## AuPb2 on an InAlP2(001) substrate
ML-r²SCAN with HSE06 band edges results
remark: this method failed a lab check
barrier height ΦBn: 1.38 eV